Machine-learning estimates for materials that may not exist (not calculations).

CrMn3Ta2KO10 (C2) by ML-r2SCAN+U shifted to the HSE06 gap -> ideal solar conversion efficiency of a 0.5 micron thick PV cell without phonon-assisted absorption 1.5 %
Zn2Mn4Se (Fd-3m) by ML-r2SCAN -> ħω of the lowest plasmon 15.6 eV
AuY4TeS2 (P2/m) by ML-r2SCAN -> square root of the mean-square Fermi velocity 3.94 ×10⁵ m/s
Ga2SiPt2Rh (P2/m) by ML-r2SCAN -> Im ε_inter at ħω = 1.5 eV 18.6
Ag2LiF4 (Fddd) by ML-r2SCAN -> vibrational Helmholtz free energy at 200 K 18.4 meV atom⁻¹
K2Li(NH2)3 (P42/m) by ML-r2SCAN -> C11 34 GPa
AgFr2F3 (C2/c) by ML-r2SCAN -> m*_DOS (electrons) 0.52 m₀
ZrHfSe8 (I-42m) by ML-r2SCAN+rVV10 -> longitudinal sound velocity vL 3.14 km/s